{"compound": "interface of Ba₀.₅Sr₀.₅HfO₃ with K₀.₅Ag₀.₅NbO₃, (001) orientation, at the in-plane lattice constant of BaHf₀.₇₅Sn₀.₂₅O₃", "method": "an ML model of a dielectric-dependent hybrid + spin-orbit coupling", "remark": "this method failed a lab check", "electron barrier from the first layer into the second [eV]": -2.58}
{"compound": "interface of BiYO₃ with Ba₀.₅Pb₀.₅SnO₃, (001) orientation, at the in-plane lattice constant of Ba₀.₅Pb₀.₅SnO₃", "method": "an ML model of a dielectric-dependent hybrid + spin-orbit coupling", "remark": "this method failed a lab check", "electron barrier from the first layer into the second [eV]": -1.68}
{"compound": "interface of KNbO₃ with BiGaO₃, (001) orientation, at the in-plane lattice constant of SrTiO₃", "method": "an ML model of a dielectric-dependent hybrid + spin-orbit coupling", "remark": "this method failed a lab check", "electron barrier from the first layer into the second [eV]": 1.13}
{"compound": "interface of CaTiO₃ with Ba₀.₅Pb₀.₅TiO₃, (001) orientation, at the in-plane lattice constant of Ba₀.₅Pb₀.₅TiO₃", "method": "an ML model of a dielectric-dependent hybrid + spin-orbit coupling", "remark": "this method failed a lab check", "electron barrier from the first layer into the second [eV]": -0.35}
{"compound": "NaNbO3/KTaO3 on Sr0.5Pb0.5Zr0.25Ti0.75O3(001)", "method": "an ML model of a dielectric-dependent hybrid + spin-orbit coupling", "remark": "this method failed a lab check", "electron barrier from the first layer into the second [eV]": 0.35}
{"compound": "interface of PbTiO₃ with YInO₃, (001) orientation, at the in-plane lattice constant of PbZr₀.₂₅Sn₀.₇₅O₃", "method": "an ML model of a dielectric-dependent hybrid + spin-orbit coupling", "remark": "this method failed a lab check", "electron barrier from the first layer into the second [eV]": 1.37}
{"compound": "interface of Sr₀.₅Pb₀.₅Hf₀.₅Ge₀.₅O₃ with PbHfO₃, (001) orientation, at the in-plane lattice constant of SrTiO₃", "method": "an ML model of a dielectric-dependent hybrid + spin-orbit coupling", "remark": "this method failed a lab check", "electron barrier from the first layer into the second [eV]": -1.02}
{"compound": "interface of PbSnO₃ with Ba₀.₅Pb₀.₅SnO₃, (001) orientation, at the in-plane lattice constant of BaHf₀.₇₅Ge₀.₂₅O₃", "method": "an ML model of a dielectric-dependent hybrid + spin-orbit coupling", "remark": "this method failed a lab check", "electron barrier from the first layer into the second [eV]": -0.52}
{"compound": "SrZrO3/KTa0.75Nb0.25O3 on BaSn0.25Ti0.75O3(001)", "method": "an ML model of a dielectric-dependent hybrid + spin-orbit coupling", "remark": "this method failed a lab check", "electron barrier from the first layer into the second [eV]": -2.11}
{"compound": "β-Al0.75Ga1.25O3/β-Al1.25Ga0.75O3 on β-Al0.5Ga1.5O3(010)", "method": "an ML model of a dielectric-dependent hybrid + spin-orbit coupling", "remark": "this method failed a lab check", "electron barrier from the first layer into the second [eV]": 0.53}
{"compound": "β-Ga2O3/β-Sc1.25Ga0.75O3 on β-Ga2O3(001)", "method": "an ML model of a dielectric-dependent hybrid + spin-orbit coupling", "remark": "this method failed a lab check", "electron barrier from the first layer into the second [eV]": 1.32}
{"compound": "interface of β-Al₀.₂₅Ga₁.₇₅O₃ with β-In₀.₅Ga₁.₅O₃, (001) orientation, at the in-plane lattice constant of β-Al₀.₇₅Ga₁.₂₅O₃", "method": "an ML model of a dielectric-dependent hybrid + spin-orbit coupling", "remark": "this method failed a lab check", "electron barrier from the first layer into the second [eV]": -0.63}
{"compound": "interface of PbZrO₃ with K₀.₅Na₀.₅TaO₃, (001) orientation, at the in-plane lattice constant of Ca₀.₅Pb₀.₅HfO₃", "method": "an ML model of a dielectric-dependent hybrid + spin-orbit coupling", "remark": "this method failed a lab check", "electron barrier from the first layer into the second [eV]": -0.47}
{"compound": "interface of β-Al₁.₂₅In₀.₂₅Ga₀.₅O₃ with β-Al₁.₅In₀.₂₅Ga₀.₂₅O₃, (2̄01) orientation, at the in-plane lattice constant of β-Ga₂O₃", "method": "an ML model of a dielectric-dependent hybrid + spin-orbit coupling", "remark": "this method failed a lab check", "electron barrier from the first layer into the second [eV]": 0.24}
{"compound": "interface of β-Al₀.₇₅Ga₁.₂₅O₃ with β-Al₁.₂₅In₀.₅Ga₀.₂₅O₃, (2̄01) orientation, at the in-plane lattice constant of β-LuInO₃", "method": "an ML model of a dielectric-dependent hybrid + spin-orbit coupling", "remark": "this method failed a lab check", "electron barrier from the first layer into the second [eV]": 0.18}
{"compound": "LaScO3/La0.5Bi0.5Al0.25Sc0.75O3 on SrTiO3(001)", "method": "an ML model of a dielectric-dependent hybrid + spin-orbit coupling", "remark": "this method failed a lab check", "electron barrier from the first layer into the second [eV]": -1.73}
{"compound": "interface of β-Al₀.₂₅In₀.₂₅Ga₁.₅O₃ with β-Al₁.₅In₀.₅O₃, (010) orientation, at the in-plane lattice constant of β-In₀.₂₅Ga₁.₇₅O₃", "method": "an ML model of a dielectric-dependent hybrid + spin-orbit coupling", "remark": "this method failed a lab check", "electron barrier from the first layer into the second [eV]": 0.83}
{"compound": "interface of Sr₀.₅Pb₀.₅Zr₀.₇₅Hf₀.₂₅O₃ with BaZr₀.₂₅Ge₀.₇₅O₃, (001) orientation, at the in-plane lattice constant of LaGaO₃", "method": "an ML model of a dielectric-dependent hybrid + spin-orbit coupling", "remark": "this method failed a lab check", "electron barrier from the first layer into the second [eV]": -1.14}
{"compound": "KTa0.25Nb0.75O3/SrHfO3 on Ca0.5Pb0.5Zr0.5Sn0.5O3(001)", "method": "an ML model of a dielectric-dependent hybrid + spin-orbit coupling", "remark": "this method failed a lab check", "electron barrier from the first layer into the second [eV]": 2.93}
{"compound": "interface of BaZrO₃ with SrGeO₃, (001) orientation, at the in-plane lattice constant of Ba₀.₅Sr₀.₅Zr₀.₅Ti₀.₅O₃", "method": "an ML model of a dielectric-dependent hybrid + spin-orbit coupling", "remark": "this method failed a lab check", "electron barrier from the first layer into the second [eV]": -2.68}
{"compound": "interface of β-Ga₂O₃ with β-Al₁.₅Ga₀.₅O₃, (001) orientation, at the in-plane lattice constant of β-Al₀.₂₅Ga₁.₇₅O₃", "method": "an ML model of a dielectric-dependent hybrid + spin-orbit coupling", "remark": "this method failed a lab check", "electron barrier from the first layer into the second [eV]": 1.30}
{"compound": "LaScO3/LaGaO3 on K0.5Ag0.5TaO3(001)", "method": "an ML model of a dielectric-dependent hybrid + spin-orbit coupling", "remark": "this method failed a lab check", "electron barrier from the first layer into the second [eV]": -0.67}
{"compound": "interface of β-Al₀.₇₅In₀.₅Ga₀.₇₅O₃ with β-Al₁.₂₅Ga₀.₇₅O₃, (2̄01) orientation, at the in-plane lattice constant of β-Ga₂O₃", "method": "an ML model of a dielectric-dependent hybrid + spin-orbit coupling", "remark": "this method failed a lab check", "electron barrier from the first layer into the second [eV]": 0.83}
{"compound": "NaNbO3/CaSnO3 on La0.5Y0.5ScO3(001)", "method": "an ML model of a dielectric-dependent hybrid + spin-orbit coupling", "remark": "this method failed a lab check", "electron barrier from the first layer into the second [eV]": 0.79}